Surrogate-model predictions

1. Ba3SnO(100) (Pm-3m) with a magnesium(0001) (P6_3/mmc) overlayer: ML-r2SCAN+rVV10 W_sep 0.99 J/m2